Properties predicted by machine learning (not first-principles results)

Compound & Space group & System & Functional & Remark & Result \\
\hline
SrPb2Hf2S7 & Cmc21 & Mn on Pb's site & ML-HSE06 & further charges may be stable & (+1/0) CTL above the VBM 0.3 eV \\
a-GeSeS (atomic ratio Ge:Se:S = 65:3:32) & - & - & ML-r2SCAN+rVV10 & a learned potential made the glass & dens. 4.2 g/cc \\
monoclinic Bi1 F7 Sr2 & P2$_1$/c, #14 & (102) surface plane, from the bulk band edges & ML-HSE06 & - & IP 8.2 eV \\
rhombohedral F12 Mn1 V2 & R$\bar{3}$, #148 & - & ML-r2SCAN+U & - & m$_h$ 14 mₑ \\
cubic strontium orthovanadate & P4$_3$32, #212 & (100) surface plane & ML-r²SCAN & - & IP 5.9 eV \\
triclinic Mg1 N19 Sc3 W1 Zr10 & P$\bar{1}$, #2 & - & ML-r²SCAN & - & shear modulus 115 GPa \\
triclinic mercury(II) iodate & P$\bar{1}$, #2 & T/K = 300 & ML-r²SCAN & - & lattice contribution to thermal conductivity in the isotopically pure limit 1.3 W m-1 K-1 \\
orthorhombic As2 Ca2 Cu6 O15 Zn2 & Pnma, #62 & - & ML-r²SCAN & - & predicted band gap 1.0 eV \\
rhombohedral Al3 Ga2 Li3 Ni1 O10 & R$\bar{3}$m, #166 & - & ML-r2SCAN+U & - & formation enthalpy -2.6 eV/atom \\
monoclinic C$_{13}$H$_{14}$Cl$_2$N$_2$Zn & P2$_1$/m, #11 & - & ML-r2SCAN+rVV10 & - & m$_h$ 6 mₑ \\
orthorhombic Mg1 Se2 Zn1 & Pna2$_1$, #33 & - & ML-evGW0 & - & predicted band gap 3.9 eV \\
Ca$_3$Ru/amorphous ZrO$_2$ stack & - & - & ML-r²SCAN & a learned potential made the glass; this method failed a lab check & metal gate effective work function 3.6 eV \\